Surrogate-model predictions

## Ti3Ge(101)/MoP(0001) interface
ML-r2SCAN+rVV10 results
separation work: 4.4 J/m²